Estimates from a network trained on simulations for materials that may not exist (not simulated directly)

ML-r2SCAN+rVV10 run on orthorhombic Zn33Cr2HSe32Cl7 [Pmm2, #25] finished: average electron effective mass = 3.4 m0
ML-r2SCAN+rVV10 run on P4/mmm NbIr(110)/F-43m InP(100), lattice match 2 (remark: this method failed a lab check) finished: work of separation per unit area = 3.34 J/m^2
ML-r²SCAN run on orthorhombic PuPdCu2(010) surface [Cmcm, #63] finished: work function = 3.49 eV
ML-r²SCAN run on tetragonal CuZnO2 [I4/m, #87], absolute temperature 300 K finished: monoisotopic lattice thermal conductivity = 14.5 W/m-K
ML-r2SCAN+rVV10 run on triclinic La3Sn2SbTe8 [P-1, #2] finished: total (electronic + ionic) dielectric constant = 45.0
ML-r2SCAN+rVV10 run on hexagonal Li4O(O2) [P63mc, #186], pair of O_Li and Li_O antisite defects, charge: 0 finished: formation energy of a pair of neighbouring anti-site defects = 4.15 eV
ML-r²SCAN run on rhombohedral Al6IrZn12 [R-3, #148] finished: compression modulus = 101 GPa
ML-r²SCAN run on monoclinic Ni6Ir [C2, #5] finished: compression modulus = 230 GPa
ML-r²SCAN run on Nb8Fe7GeRh2N4 [Fm-3m] finished: plasma energy ħω_p = 1.82 eV
ML-r²SCAN run on orthorhombic Nb3PS [Pnma, #62] finished: shear modulus = 88 GPa
ML-r²SCAN run on tetragonal La2Si3Rh3 [I4/mmm, #139] finished: shear modulus = 66 GPa
ML-r²SCAN run on interface between crystalline Nb3TaN4 and Al2O3 (remark: a learned potential made the glass) finished: work of separation W_sep without relaxation = 0.96 J/m^2
ML-r2SCAN+rVV10 run on amorphous Al53Si47 oxynitride with 38% N (remark: a learned potential made the glass) finished: Young's modulus = 168 GPa
ML-r²SCAN run on monoclinic Pd5Ge2 [C2/c, #15] finished: intrinsic resistivity at 300 K = 33.4 uOhm cm
an ML model of the study of adsorption in HSE06 (starting from r2SCAN's structures) run on orthorhombic Zn15AuTe15(010) surface [Pmn21, #31] finished: E_ads(Cl) from HSE06 = -0.17 eV
ML-r2SCAN with hybrid band edges run on amorphous Mg2Nb2O7 on monolayer WS2 (remark: a learned potential made the glass; this method failed a lab check) finished: conduction band offset (Mg2Nb2O7 relative to WS2) = 1.12 eV
ML-r²SCAN run on tetragonal Mg2CaF6(110) surface [P42/mnm, #136] finished: valence band maximum below the vacuum level = 8.87 eV
ML-r²SCAN run on cubic Cs3PSe2O8 [P213, #198] (remark: without LO-TO splitting) finished: maximum zone-center phonon frequency (no LO-TO splitting) = 1072 cm⁻¹
ML-r2SCAN+rVV10 with HSE06 band edges run on P-3m1 PdTe2(0001) on P-3m1 CaMg2Bi2(0001) (remark: this method failed a lab check) finished: n-type barrier height = 1.08 eV
ML-r2SCAN, with HSE06's ε∞ run on monoclinic NiRe2O8 [C2/m, #12] finished: total (electronic + ionic) dielectric constant = 5.01
ML-r2SCAN+rVV10 with HSE06 band edges run on K-terminated KMgF3(001)–NiAl(110) interface finished: n-type barrier height = 4.35 eV
ML-r2SCAN with HSE06 band edges run on La2Ni3 on 4H-SiC(000-1) (remark: this method failed a lab check) finished: n-type barrier height = 1.49 eV
ML-r²SCAN run on monoclinic Ba2Ag2Cd2S5(11-2) surface [C2/m, #12] finished: surface energy per unit area = 0.43 J/m^2
ML-r2SCAN+rVV10 with HSE06 band edges run on film of I4/mcm CuAl2(211) on Cmcm Al2TiO5(010) (remark: this method failed a lab check) finished: n-type barrier height = 0.45 eV